RaW2As2 in No. 154 was studied in ML-DFT-r2SCAN, where its ΔEf equals -0.44 eV/atom.
Within ML-r2SCAN+rVV10 with HSE06 band edges, tetragonal Nb3Si (100) deposited on tetragonal ThOTe (001) (remark: this method failed a lab check) is found to have an n-type Schottky barrier of -0.19 eV.
Ag2PtO3 in P21/m was studied in ML-r2SCAN+rVV10, where its elastic shear modulus equals 23.7 GPa.
LaBO3 in Cmcm (temperature: 300) was studied in ML-DFT-r2SCAN, where its r2SCAN-BTE orientationally averaged lattice thermal conductivity at 300 K in the isotopically pure limit equals 4.3 W/(m K).
Within ML-DFT-HSE06, Ga2ZrO5 in No. 123 is found to have a predicted band gap Eg of 3.60 eV.
the Dy/ZnO (0001) interface was studied in ML-DFT-r2SCAN, where its γ_int equals -7.10 J/m².
Within ML-r2SCAN+U+rVV10, BaCu3O4 in No. 123 is found to have an elastic shear modulus of 42.1 GPa.
the Os (0001)/α-cristobalite-type SiO2 (101) interface was studied in ML-r2SCAN+rVV10 (remark: this method failed a lab check), where its work of separation (WoS) equals 0.41 J/m².
A neutral O vacancy in Sr2ZrGeO6 in R-3 (O-rich) was studied in ML-DFT-r2SCAN, where its formation energy E_f equals 5.66 eV.
Within ML-DFT-r2SCAN, the (10-10) face of SrSeO4 in No. 180 is found to have a specific surface energy of 0.43 J/m².
The (10-11) surface of RuIr2Zn9 in P63/mmc was studied in ML-DFT-r2SCAN, where its specific surface energy equals 1.29 J/m².
Within ML-r2SCAN+rVV10 with HSE06 band edges, orthorhombic PtO2 (100) on a cubic Si (110) substrate is found to have a valence band offset Ev(film) − Ev(substrate) of -0.88 eV.
Gd11Al20SbO48 in F222 was studied in ML-DFT-HSE06, where its predicted band gap Eg equals 4.31 eV.
Within ML-r2SCAN with HSE06 band edges, the Ir2P/AlGaN2 (10-10) interface (remark: this method failed a lab check) is found to have an n-type Schottky barrier of 1.48 eV.
Within ML-DFT-r2SCAN, CaZn3Ga10S19 in No. 148 is found to have a ΔEf of -0.87 eV/atom.
Fd-3m LiGa(111) on P-3m1 La2O2S(0001) was studied in ML-r2SCAN+rVV10 with HSE06 band edges (remark: this method failed a lab check), where its n-type Schottky barrier equals 0.96 eV.
Pnma Na2S5(011) on C2/c BiVO4(010) was studied in ML-r2SCAN+rVV10 (remark: this method failed a lab check), where its work of interfacial separation equals 0.42 J/m².
Within ML-DFT-r2SCAN, CuAl5O9 in No. 147 is found to have an electronic dielectric permittivity εel (r2SCAN meta-GGA) of 4.85.
Within ML-DFT-r2SCAN, Fr2RbGa3F12 in No. 166 is found to have an effective mass of electrons of 0.49 m₀.
amorphous Y46Al38Zr11Si5 oxide was studied in ML-r2SCAN with HSE06's shift (remark: a learned potential made the glass; this method failed a lab check), where its predicted optical band gap (Tauc) equals 5.62 eV.
the β-AlIn0.5Ga0.5O3/β-(In0.125Ga0.875)2O3 interface, (010) orientation, at the in-plane lattice constant of β-Ga2O3 was studied in an ML model of a dielectric-dependent hybrid+SOC (remark: this method failed a lab check), where its valence band offset Ev(first layer) − Ev(second layer) equals -0.01 eV.
Ca2Sr4AlPbO9F in I-4 was studied in ML-DFT-r2SCAN, where its elastic shear modulus equals 51 GPa.
SrGa2As2O7 in No. 62 was studied in ML-DFT-r2SCAN, where its static εr equals 8.1.
YAgSe2 in No. 109 was studied in ML-DFT-r2SCAN, where its predicted band gap Eg equals 0.93 eV.
Within ML-DFT-HSE06, SbBiS3 in No. 12 is found to have an optical dielectric constant of 10.7.
orthorhombic BaMgF4 (010) on a tetragonal Ba2PbO4 (001) substrate was studied in ML-r2SCAN+rVV10 with HSE06 band edges, where its valence band offset Ev(film) − Ev(substrate) equals -4.07 eV.
an amorphous SiO2/HfO2 stack with an oxide layer whose cations are 75% rubidium and 25% lutetium was studied in ML-DFT-r2SCAN (remark: a learned potential made the glass; this method failed a lab check; the HfO2 is largely crystalline), where its ΔVth equals -1.687 V.
Within ML-DFT-r2SCAN, the (010) face of Zn2AlPN4 in No. 31 (from the bulk band edges) is found to have an E_vac − E_VBM of 5.56 eV.
SrRh4Ga6 in P-6m2 was studied in ML-DFT-r2SCAN, where its elastic shear modulus equals 39.8 GPa.
Within ML-HSE06+SOC, the Sn/InAsP (P content 93.75%) interface, (001) orientation, at the in-plane lattice constant of InP (remark: this method failed a lab check) is found to have a conduction band offset Ec(second layer) − Ec(first layer) of -0.30 eV.
Within ML-DFT-r2SCAN, the (001) face of SmIr2Si2 in No. 139 is found to have a work function Φ of 2.57 eV.
amorphous Ta51Ge23B14Zr12 oxide was studied in ML-r2SCAN+rVV10 (remark: a learned potential made the glass), where its ΔE_form equals -2.74 eV/atom.